crystal; space group; system; method; remark; formation energy E_f of the defect with charge +1 for a Fermi level at the top of the valence band [eV]
Ca₃GeO; Pm3̄m; Hᵢ center, under the most favorable growth conditions for the defect; ML-r2SCAN with HSE06 band edges; further charges may be stable; 1.15
Rb₃PrV₂O₆; R3̄m; Nb_V center, under the most favorable growth conditions for the defect; ML-r2SCAN with HSE06 band edges; further charges may be stable; -0.34